{"compound": "Rb9Pb3N2", "space_group": "P-3m1", "system": "(10-10) surface", "method": "ML-r2SCAN", "WF [eV]": 1.98}
{"compound": "Sc2AlLiC", "space_group": "P4/mmm", "system": "(110) surface", "method": "ML-r2SCAN", "WF [eV]": 2.82}
{"compound": "cubic Al1 Co1 Ir1 Zr1", "space_group": "No. 216", "system": "(210) face", "method": "ML-r2SCAN", "WF [eV]": 3.89}
{"compound": "tetragonal As2 Si1 V4", "space_group": "No. 140", "system": "(112) face", "method": "ML-r2SCAN", "WF [eV]": 4.16}
{"compound": "Mg4PtAg3", "space_group": "P4/mmm", "system": "(103) surface", "method": "ML-r2SCAN+rVV10", "WF [eV]": 4.01}
{"compound": "cubic Ca3 O1 Sb1", "space_group": "No. 221", "system": "(210) face", "method": "ML-r2SCAN+rVV10", "WF [eV]": 3.03}
{"compound": "rhombohedral Fe1 Ge1 O2", "space_group": "No. 166", "system": "(01-18) face", "method": "ML-r2SCAN", "WF [eV]": 4.10}
{"compound": "Y2ScZnO", "space_group": "P4/mmm", "system": "(001) surface", "method": "ML-r2SCAN", "WF [eV]": 2.98}
{"compound": "rhombohedral Mg4 Pt5 Sb4", "space_group": "No. 160", "system": "(11-23) face", "method": "ML-r2SCAN", "WF [eV]": 4.27}
{"compound": "orthorhombic Ge3 Ni1 Sc1", "space_group": "No. 65", "system": "(010) face", "method": "ML-r2SCAN", "WF [eV]": 5.10}
{"compound": "Mg2InH2", "space_group": "I4/mmm", "system": "(114) surface", "method": "ML-r2SCAN", "WF [eV]": 3.71}
{"compound": "tetragonal Al1 C4 Zr8", "space_group": "No. 87", "system": "(310) face", "method": "ML-r2SCAN", "WF [eV]": 3.51}